Task: estimate the ML-r²SCAN and HSE06 result for Ca3Pb(CO3)4 (space group R32, no. 155).
Answer: high-frequency dielectric constant 2.84

Task: estimate the ML-r²SCANh result for MgGa2SiP4 (space group I-4, no. 82).
Answer: high-frequency dielectric constant 8.4